Learned estimates of DFT results (not first-principles results)

Task: estimate the ML-HSE06 + SOC result for Ga$_{0.5625}$In$_{0.4375}$As/Zn$_{0.1875}$Cd$_{0.6875}$Mg$_{0.125}$S$_{0.8125}$Se$_{0.1875}$, (001) orientation, at the in-plane lattice constant of InP (remark: this method failed a lab check).
Answer: hole barrier from the first layer into the second 1.31 eV